ML-HSE06 on a learned potential's paths gives vacancy-mediated Zn self-diffusion in zinc orthoborate (Pnnm, no. 58) (ion charge: 2, path: the easiest) a diffusion barrier of 0.7 eV. ML-r²SCAN on a learned potential's paths predicts that vacancy-mediated O self-diffusion in AgSrAsO4 (Cmcm, no. 63) (ion charge: -2, path: the easiest) has a diffusion barrier of 0.5 eV. ML-HSE06 on a learned potential's paths gives Cd migration by the vacancy mechanism in Cd2Zr7O16 (R-3) (charge: 2, path: the easiest) a diffusion barrier of 1.3 eV. ML-r²SCAN on a learned potential's paths gives vacancy-mediated vanadium self-diffusion in VLiTeO6 (P-31c, no. 163) (ion charge: 2, path: the easiest) a diffusion barrier of 2.1 eV. ML-r²SCAN on a learned potential's paths predicts that vacancy-mediated C self-diffusion in hafnium monocarbide (P6_3/mmc, no. 194) (path: the easiest) has a diffusion barrier of 3.8 eV. ML-r²SCAN+U on a learned potential's paths gives diffusion of interstitial Cu in copper(II) tantalate (Pbcn, no. 60) (ion charge: 2, path: the easiest) a diffusion barrier of 0.9 eV. ML-HSE06 on a learned potential's paths gives vacancy-mediated N self-diffusion in scandium mononitride (Fm-3m, no. 225) (ion charge: -3, path: the easiest) a diffusion barrier of 3.3 eV. ML-r²SCAN on a learned potential's paths predicts that vacancy-mediated C self-diffusion in InCe2C (P6_3/mmc, no. 194) (path: the easiest) has a diffusion barrier of 1.7 eV. ML-HSE06 on a learned potential's paths gives diffusion of interstitial vanadium in V9Si8O23F4 (P-1, no. 2) (ion charge: 2, path: the easiest) a diffusion barrier of 1.8 eV. ML-r²SCAN on a learned potential's paths predicts that diffusion of interstitial Si in AlY4Si3 (Pmm2, no. 25) (path: the easiest) has a diffusion barrier of 1.0 eV. ML-HSE06 on a learned potential's paths predicts that diffusion of interstitial Ag in GaBa2AgS4 (I-42m, no. 121) (ion charge: 1, path: the easiest) has a diffusion barrier of 0.1 eV. ML-HSE06 on a learned potential's paths predicts that vacancy-mediated O self-diffusion in AmSc3O6 (R-3, no. 148) (ion charge: -2, path: the easiest) has a diffusion barrier of 0.8 eV.